# Properties predicted by machine learning for materials that may not exist

| crystal | method | remark | gate threshold voltage shift [V] |
|---|---|---|---|
| amorphous SiO2/HfO2 with an oxide layer of 50% W and 50% Th | ML-DFT-r2SCAN | a learned potential made the glass; this method failed a lab check; the HfO2 is largely crystalline | -0.26 |